Estimated by a model fitted to DFT

estimated HSE06 gives the nitrogen-beryllium pair (Nᵢ–Be_Ga) in GaN (gallium nitride) (remark: shallow levels aren't counted) a (2+/1+) thermodynamic transition level above the valence band edge of 0.87 eV. ML-estimated HSE06 predicts that K on Hf's site next to Mn on Hf's site in monoclinic HfO2 (space group P21/c) (remark: shallow levels aren't counted) has a (1+/0) thermodynamic transition level above the valence band edge of 0.79 eV. ML-predicted HSE06 predicts that the copper-chromium pair (Cuᵢ–Crᵢ) in alpha-quartz silica (space group P3₂21) (remark: shallow levels aren't counted) has a (4+/3+) thermodynamic transition level above the valence band edge of 0.48 eV.